Approximate values from a learned model (not calculations).

compound & symmetry & method & predicted onset above band gap [eV] \\
\hline
YAuSnSe3 & Pnma & ML-r²SCAN+rVV10 shifted to the HSE06 gap & 0.61 \\
Cs2RbPb3I6Br3 & P-1 & ML-r²SCAN shifted to the HSE06 gap + spin-orbit coupling & 0.05 \\
K2Ce(AsO4)2 & P21/c & ML-r²SCAN shifted to the HSE06 gap & 0.04 \\
Na2Ba2Pb7(P4O13)2(P2O7)2 & P-1 & ML-r²SCAN shifted to the HSE06 gap + spin-orbit coupling & 0.09 \\
CaHg(SeO4)2 & C2/m & ML-r²SCAN shifted to the HSE06 gap & 0.79 \\
RbSb(PO4)2 & P-3 & ML-r²SCAN shifted to the HSE06 gap & 0.41 \\
Y(HF)(BF4)2F & Cm & ML-r²SCAN shifted to the HSE06 gap & 0.24 \\
C26H29HgNO3 & P1 & ML-r²SCAN shifted to the HSE06 gap & 0.06 \\
AlZnAgPbO4 & I4mm & ML-r²SCAN shifted to the HSE06 gap & 0.78 \\
Mn2RuO9 & P21 & ML-r²SCAN+U+rVV10 shifted to the HSE06 gap & 0.06 \\
C4H8I2O2Zn & Cc & ML-r²SCAN+rVV10 shifted to the HSE06 gap & 0.10 \\
ordered Mg1.5Zn1.5S2O9 & Cmcm & ML-r²SCAN shifted to the HSE06 gap & 1.12 \\
SrAg2GeTeS3 & P1 & ML-r²SCAN+rVV10 shifted to the HSE06 gap & 1.07 \\
K5TaO5 & C2/c & ML-r²SCAN shifted to the HSE06 gap & 0.61 \\
Rb2C3O3N3H & Cmcm & ML-r²SCAN shifted to the HSE06 gap & 0.09 \\
KRb6Pu2MnO10 & R-3 & ML-r²SCAN+U shifted to the HSE06 gap & 0.06 \\